At the ML-r²SCAN level, BaS3Sb(010) surface (#14) shows an ionization potential of 5.21 eV.
According to ML-r2SCAN+rVV10, the (111) surface plane of Ir2S3 (diiridium trisulfide) (#206) has an ionization potential of 5.34 eV.
At the ML-r2SCAN+rVV10 level, GdN2OTa(121) surface (#46) shows an ionization potential of 5.00 eV.
At the ML-r²SCAN level, Ge3O4(111) surface (#55) shows an ionization potential of 5.57 eV.
According to ML-r²SCAN, the (100) surface plane of LiAlH4 (lithium alanate) (#14) has an ionization potential of 6.72 eV.
At the ML-r²SCAN level, the (110) surface of NaPtGaO4 (Imma) shows an ionization potential of 5.04 eV.
At the ML-r²SCAN level, CdS2(001) surface (#113) shows an ionization potential of 5.68 eV.
According to ML-r2SCAN+rVV10, the (211) surface plane of SrTe (strontium monotelluride) (#198) has an ionization potential of 4.48 eV.
At the ML-r²SCAN level, AgAtB10Ba4F2O18(10-2) surface (#14) shows an ionization potential of 4.93 eV.
At the ML-r²SCAN level, BaCa3O8(100) surface (#13) shows an ionization potential of 4.49 eV.
At the ML-r²SCAN level, GeKNO(110) surface (#46) shows an ionization potential of 3.28 eV.
At the ML-r2SCAN+rVV10 level, Cu2GeTe4Zn(010) surface (#7) shows an ionization potential of 4.81 eV.
According to ML-r2SCAN+U, As2O12SSr4(010) surface (#14) has an ionization potential of 6.44 eV.
According to ML-r²SCAN, F6In2Si(20-1) surface (#12) has an ionization potential of 6.10 eV.
At the ML-r²SCAN level, F6KRb2Tl(100) surface (#225) shows an ionization potential of 6.84 eV.
According to ML-r2SCAN+U+rVV10, the (111) surface of SbAg2O4 (C2/c) has an ionization potential of 6.29 eV.
According to ML-r2SCAN+rVV10, HgNa2Te4Zr(001) surface (#121) has an ionization potential of 4.99 eV.
At the ML-r²SCAN level, the (011) surface of Th(SeO3)2 (P21/c) shows an ionization potential of 6.87 eV.
According to ML-r2SCAN+U, the (100) surface of PbTcO4 (I-4) has an ionization potential of 6.22 eV.
According to ML-r²SCAN, N2Rb2Se5(110) surface (#26) has an ionization potential of 4.65 eV.
According to ML-r2SCAN+U, the (11-20) surface of Mg2Ge3O8 (P63mc) has an ionization potential of 7.28 eV.
At the ML-r²SCAN level, the (100) surface of Sr(OH)2 (Pnma) shows an ionization potential of 5.15 eV.
According to ML-r²SCAN, HfLi4S4(203) surface (#62) has an ionization potential of 5.84 eV.
At the ML-r2SCAN+rVV10 level, In2SeSn(110) surface (#122) shows an ionization potential of 4.72 eV.